Estimates from a network trained on simulations for known or invented materials (not calculations).

Calculations on orthorhombic Zr₅Ge₂Bi₂ (space group Cmce) with ML-DFT (r2SCAN) yield an imaginary part of the dielectric constant at a wavelength of 633 nm of 15.7. Calculations on tetragonal Ca₄Y₂Ga₂₁Ni₃ (space group P4mm) with ML-DFT (r2SCAN) yield an imaginary part of the dielectric constant at a wavelength of 633 nm of 30.5.